# Properties predicted by machine learning for materials that may not exist

formula & space group & case & functional & surface energy [J/m²] \\
\hline
Na$_2$Ag$_2$SnSe$_4$ & P$\bar{3}$, no. 147 & (0001)-oriented surface & ML-r2SCAN+rVV10 & 0.34 \\
Ca$_3$Sb & I$\bar{4}$, no. 82 & (2 1 1)-oriented surface & ML-PBEsol & 0.60 \\